crystal & space group & system & method & migration barrier [eV] \\
\hline
Zn$_3$CdS$_4$ & P$\bar{4}$3m & $\mathrm{S_{i}}$ diffusion, path: the easiest & ML-r2SCAN+rVV10 on a learned potential's paths & 0.51 \\
yttrium orthovanadate & C2/m & O vacancy hopping, ion charge: -2, path: the easiest & ML-r2SCAN on a learned potential's paths & 0.51 \\
Sr2Sn7O16 & R-3 & Sr migration by the vacancy mechanism, charge: 2, path: the easiest & ML-HSE06 on a learned potential's paths & 1.95 \\
ScC$_2$ & P2$_1$ & Sc vacancy hopping, path: the easiest & ML-r2SCAN on a learned potential's paths & 1.64 \\
Be$_3$CdSe$_4$ & P$\bar{4}$3m & $\mathrm{Be_{i}}$ diffusion, ion charge: 2, path: the easiest & ML-r2SCAN on a learned potential's paths & 0.75 \\
ZnMg$_3$Te$_4$ & P$\bar{4}$3m & $\mathrm{Te_{i}}$ diffusion, path: the easiest & ML-HSE06 on a learned potential's paths & 0.33 \\
Ru$_2$Cr$_2$N & R$\bar{3}$m & Cr vacancy hopping, path: the easiest & ML-r2SCAN on a learned potential's paths & 2.07 \\
LaThC & P4/nmm & C migration by the vacancy mechanism, path: the easiest & ML-r2SCAN on a learned potential's paths & 1.75 \\
Mn$_2$CdS$_3$ & Cc & Cd vacancy hopping, ion charge: 1, path: the easiest & ML-HSE06 on a learned potential's paths & 0.77 \\
Sc$_5$As$_3$ & P6$_3$/mcm & Sc vacancy hopping, path: the easiest & ML-r2SCAN on a learned potential's paths & 1.47 \\
In$_2$C$_3$N$_6$ & R$\bar{3}$c & In vacancy hopping, ion charge: 3, path: the easiest & ML-r2SCAN on a learned potential's paths & 1.60 \\
LaNi$_3$ & Pm$\bar{3}$m & $\mathrm{Ni_{i}}$ diffusion, path: the easiest & ML-r2SCAN on a learned potential's paths & 0.55 \\
Pb$_2$Ga$_6$S$_{13}$ & Pnma & S vacancy hopping, ion charge: -2, path: the easiest & ML-HSE06 on a learned potential's paths & 0.92 \\
BaMn$_2$O$_9$As$_2$ & C2 & Ba vacancy hopping, ion charge: 2, path: the easiest & ML-HSE06 on a learned potential's paths & 1.80 \\
C$_{14}$H$_{13}$NO$_7$ & P2$_1$ & O vacancy hopping, ion charge: -2, path: the easiest & ML-r2SCAN on a learned potential's paths & 0.92 \\
Sn$_2$Al$_2$S$_5$ & Pna2$_1$ & Al vacancy hopping, ion charge: 2, path: the easiest & ML-r2SCAN on a learned potential's paths & 1.05 \\
RbNaCoMnSe3 & Cmc21 & Rb migration by the interstitial mechanism, charge: 2, path: the easiest & ML-r2SCAN+rVV10 on a learned potential's paths & 0.31 \\
Co$_4$Ni & I4/m & Co vacancy hopping, path: the easiest & ML-r2SCAN on a learned potential's paths & 0.99 \\
Co$_2$TaZr & Pmmn & Ta vacancy hopping, path: the easiest & ML-r2SCAN on a learned potential's paths & 1.65 \\
Au$_9$Cr$_2$La & R$\bar{3}$m & Au vacancy hopping, path: the easiest & ML-r2SCAN on a learned potential's paths & 0.46 \\
Cu3TaTeSe3 & R3m & Cu migration by the vacancy mechanism, charge: 1, path: the easiest & ML-HSE06 on a learned potential's paths & 1.03 \\
InGa$_7$As$_8$ & C2/c & $\mathrm{In_{i}}$ diffusion, ion charge: 3, path: the easiest & ML-HSE06 on a learned potential's paths & 0.75 \\
rutile-type ruthenium(IV) oxide & - & O vacancy hopping, path: the easiest & ML-r2SCAN on a learned potential's paths & 1.85 \\
LaTaOF6 & P21 & F migration by the interstitial mechanism, charge: -1, path: the easiest & ML-r2SCAN on a learned potential's paths & 0.35 \\
Fe2Ge & I4/mmm & Ge migration by the interstitial mechanism, path: the easiest & ML-r2SCAN on a learned potential's paths & 0.33 \\
CZGS & I$\bar{4}$2m & Cu vacancy hopping, ion charge: 1, path: the easiest & ML-HSE06 on a learned potential's paths & 1.04 \\
In$_8$As$_7$P & F$\bar{4}$3m & $\mathrm{In_{i}}$ diffusion, ion charge: 3, path: the easiest & ML-r2SCAN+rVV10 on a learned potential's paths & 0.82 \\
NbLu$_3$O$_7$ & C222$_1$ & Lu vacancy hopping, ion charge: 3, path: the easiest & ML-HSE06 on a learned potential's paths & 2.16 \\
Zn$_3$CaS$_4$ & Cmc2$_1$ & Ca vacancy hopping, ion charge: 1, path: the easiest & ML-r2SCAN on a learned potential's paths & 0.86 \\
Ca3Zr3Mn4IrO19 & Fdd2 & Ca migration by the interstitial mechanism, charge: 2, path: the easiest & ML-r2SCAN on a learned potential's paths & 0.94 \\
AgCu$_4$Nd$_3$As$_2$O$_{12}$ & C2/c & Ag vacancy hopping, ion charge: 1, path: the easiest & ML-HSE06 on a learned potential's paths & 0.73 \\
AlBiSr$_2$O$_5$ & Pc & Sr vacancy hopping, ion charge: 2, path: the easiest & ML-r2SCAN on a learned potential's paths & 1.51 \\